Learned estimates of DFT results for real and hypothetical materials.

Ir<sub>2</sub>Si (space group I4/mmm, No. 139) by ML-r2SCAN -> intrinsic resistivity at 300 K 7 μΩ-cm
O4C3 (space group C2/m), (11-2) surface by ML-BEEF-vdW, on RPBE's structures -> BEEF-vdW adsorption energy of CO -0.2 eV
CuP<sub>10</sub> (space group P-1, No. 2), Se<sub>P</sub> by ML-r²SCAN+rVV10 with HSE06 band edges (remark: further charges may be stable) -> transition level ε(+/0) measured from the VBM 1.3 eV
Sr<sub>2</sub>AlSn<sub>6</sub> (space group Amm2, No. 38) by ML-r2SCAN -> Drude plasma frequency 4.2 eV